Estimates, from a fitted model

# ML-estimated band gap [electronvolts]; ML-estimated high-frequency dielectric constant; ML-estimated rigidity [GPa]
Zn0.15Be0.85SO4 = 7.68, 2.4, 29.9
LaFe2P3O12 = 2.79, 3.4, 51
Na4.94S0.06SnSb3 = 0.71, 10, 10.9
CaCu3Sn4O12 = 2.36, 4.6, 92
Ba0.02Sr0.98SO3 = 5.83, 2.9, 27.3
K3AgS8Pb3 (P4/nbm, #125) = 1.63, 6.2, 13.1
Ho3.6Sc0.4GaSbS9 = 2.05, 7.0, 31.3
Ti0.97In0.03Se2 = 0.08, 15, 22.4
Ne0.6Fe0.4 = 5.48, 4.3, 17.0
LiScMo2O8 = 3.85, 4.2, 33.0
Sr2.84Y0.16Ge0.63Sb2.37Se8 = 1.06, 9, 16.9
BaAl2S4 = 5.01, 4.2, 21.3
Li6AlAs3 = 1.84, 6.9, 31.3
Cs2Ge3(SbS5)2 = 2.52, 5.5, 11.5
Ca0.86Cd0.14CO3 (R-3c, #167) = 5.84, 2.7, 31.8
Ge0.95Sn0.05Se = 1.12, 15, 18.1
Ge0.59Sn0.41O = 1.60, 6.6, 31.3
NaLaO2 = 5.24, 3.6, 43.3
La3Pt6N11 (P4bm, #100) = 0.84, 12, 66
CsTa(CuS2)2 = 2.73, 4.6, 13.9
Na3Sm2CsS5 = 2.87, 4.4, 20.8
RbTmS1.96In0.04 (R-3m, #166) = 3.80, 4.5, 29.5
Ga1.59Sb0.41Te0.15 = 0.78, 19, 24.8
Gd1.32Sc2.68S6 = 1.86, 7.4, 39.8
Pb2Ir4F2O9 = 0.89, 10, 50
Cu3AuS2 = 1.56, 10, 19.7
NbSbTeBr6 = 1.52, 6.4, 8.0
BaCa2Al4Se9 = 3.40, 5.2, 19.4
CsInS3 = 2.62, 4.4, 10.3
RbNb2TeS10 = 1.73, 6.4, 13.2
CaNd2ZnO5 = 4.59, 4.2, 66
RbSiB3O7 (Pna2_1, #33) = 7.23, 2.4, 45.8